Estimates, from a fitted model

# ML-estimated band gap [electron volts]; ML-estimated Debye temperature [K]; ML-estimated average atomic volume [Å³]; ML-estimated modulus of compression [GPa]; ML-estimated melting point [K]
Sr2MnIrO6 | 0.61 360 11.94 170 1859
Mg2.55Zn0.45P2 | 1.95 450 20.1 60 1665
Na1.6K0.4ZnSi2O6 (space group Fdd2) | 5.43 460 13.23 56 1225
ScCuSnS3 | 1.25 290 19.85 59 1218
Ca0.6Sr0.4PSe3 | 2.56 200 25.5 36 1128
Rh0.2Fe1.8S3 | 0.31 410 15.75 90 1278
Sm4O3N2 | 2.10 340 16.12 120 2085
Ba3Ge4.95Si0.05 | 0.74 220 29.5 38 1277
CsNa3Nb2Se12 | 1.66 170 28.1 19 879
Tl2Hg3Te3.8Se0.2 (space group C2/c) | 0.88 110 31.2 24 745
Cd0.9Mn0.1S | 2.56 220 24.1 61 1456
YbZnSbO0.99Te0.01 | 0.80 210 19.21 75 1493
Ce2STe0.4Se1.6 | 1.58 230 27.6 62 1909
Cu2Sn0.46Ge0.54S3 | 1.33 310 19.28 73 1089
MgNbNO2 | 2.71 560 10.94 180 1881
Cs2Sr0.8V4Pb0.2O12 | 2.68 290 18.41 43 1251
Cd0.7Cu0.3Se | 1.16 200 25.5 56 1249
AlBiSI4 | 1.70 120 37.3 14 667
K3CuTa2Se12 | 1.42 160 27.7 20 935
GaP0.81Sb0.19 | 1.79 390 21.7 80 1413
CsCa0.99Tm0.01Br1.5I1.5 | 5.59 130 40.7 15 966
Cd0.06Ba0.94CeCuS3 | 1.86 270 23.9 55 1560
Al0.94In0.06F3 | 10.47 570 11.15 36 1215
Tl6SeO12 | 2.19 240 13.75 120 1134
LiCdAs (space group F-43m) | 0.62 300 20.3 52 1212
MoS0.62Se1.38 | 1.63 270 19.36 51 1464
HoKO6W2 | 0.88 410 12.49 180 1874
Rh1.8Nb0.2O3 | 1.06 460 10.49 230 1641
MoS1.78Se0.22 | 1.81 320 17.95 57 1520
Sr10Ge16(B2S17)3 | 3.18 280 22.4 41 1110
Na2Ti2Cd3O8 | 3.51 390 12.72 100 1415
GaC9O2F6 | 3.33 230 13.42 12 526